Estimated by a model fitted to DFT

baddeleyite-type HfO2, In-K pair (In_Hf–K_Hf) by ML-predicted HSE06 → pair binding energy for In_Hf′ + K_Hf′ ⇌ (In_Hf-K_Hf)′′ (isolated defects minus complex) 0.57 eV
m-ZrO2, B-F pair (B_Zr–F_O) by ML-estimated HSE06 → pair binding energy for Fermi level in the middle of the gap (isolated defects minus complex) 0.79 eV
diamond cubic Si, Co-Cr pair (Co_i–Cr_i) by ML-predicted HSE06 → pair binding energy for neutral pair from neutral constituents (isolated defects minus complex) 0.58 eV
2H-WSe2 in P6_3/mmc, hexagonal, F-Fe pair (F_i–Fe_i) by surrogate HSE06 → pair binding energy for Fermi level in the middle of the gap (isolated defects minus complex) 0.58 eV
θ-Al2O3, Be-Cl pair (Be_Al–Cl_O) by surrogate HSE06 → pair binding energy for Fermi level at the valence band maximum (isolated defects minus complex) 0.74 eV
alpha-quartz SiO2 in P3221, Be on Si's site next to Si on O's site by estimated HSE06 → pair binding energy for Be_Si′ + Si_O^{×} ⇌ (Be_Si-Si_O)′ (isolated defects minus complex) 3.64 eV
wurtzite ZnO in P63mc, Mo on Zn's site next to Y on Zn's site by ML-estimated HSE06 → pair binding energy for Fermi level in the middle of the gap (isolated defects minus complex) -0.82 eV
3C-SiC, Mg-O pair (Mg_C–O_C) by estimated HSE06 → pair binding energy for Mg_C′ + O_C^{••} ⇌ (Mg_C-O_C)^{•} (isolated defects minus complex) 1.97 eV